# Values estimated by a neural network (not calculations)

compound & space group & system & functional & diffusion barrier [eV] \\
\hline
HfSi$_{2}$ & Fddd & Si vacancy (V$_{Si}$) diffusion, path: the easiest & ML-r2SCAN on a learned potential's paths & 0.3 \\
ZrTe & Fm$\bar{3}$m & Te$_{i}$ diffusion, path: the easiest & ML-r2SCAN on a learned potential's paths & 0.3 \\
MgThN$_{2}$ & P3m1 & N vacancy (V$_{N}$) diffusion, ion charge: -3, path: the easiest & ML-HSE06 on a learned potential's paths & 1.4 \\
K$_{2}$Ag$_{2}$TiS$_{4}$ & Fddd & Ag vacancy (V$_{Ag}$) diffusion, ion charge: 1, path: the easiest & ML-r2SCAN on a learned potential's paths & 0.7 \\